Estimates, from a fitted model

For each compound: ML-estimated band gap energy [electron-volts]; ML-estimated volume per atom [Å³]; ML-estimated modulus of compression [GPa]
GdGaS₃ = 2.63, 22, 68
Sc₁.₈Ga₀.₂O₃ = 6.00, 11.7, 187
CrInTl₂Te₄ = 0.53, 31, 24.1
SrHf(BiO₃)₂ = 2.94, 15.1, 90
Pr₂CoRuO₆ (P2₁/c) = 0.39, 12.1, 156
CuTi₀.₆₈Sn₁.₃₂S₄ = 0.60, 20, 56
CsMg₀.₀₈Cd₀.₉₂P₃O₉ = 6.13, 15.4, 48.1
Li₅YHg₂Se₆ = 1.83, 22, 41.7
BiNaO₆Sn₂ = 3.15, 12.8, 147
Ce3Ge2O8I = 3.10, 16.0, 101
Cu8Ge0.08Se6Si0.92 = 1.31, 18.0, 74
Ba₀.₈₉Rh₄P₁₁.₄Si₀.₆ = 0.61, 16.2, 148
Nb₃Fe₃PtS₁₄ = 0.73, 18.7, 51
KAl₀.₄W₁.₆O₆ = 3.53, 14.3, 71
Er3CuAlS7 = 2.44, 20, 79
K₅SmTiBr₂O₅ = 3.68, 22, 34.7
SiSe₀.₀₅C₀.₉₅ = 2.53, 10.8, 198
Na₂Si₂Hg₃S₇.₈Te₀.₂ = 2.75, 24, 32.8
CrAgP₂S₅.₇Se₀.₃ = 1.29, 20, 29.5
BaSe₀.₉S₀.₁ = 3.31, 35, 41.9
EuIr₄In₂Sn₄ = 0.20, 21, 129
BaHf₀.₉₈Ga₀.₀₂O₃ = 5.37, 14.5, 167
Sr₃Er₂As₄S₁₆ = 2.32, 24, 35.4
Bi0.57Sb1.43Te2S = 0.33, 30, 42.1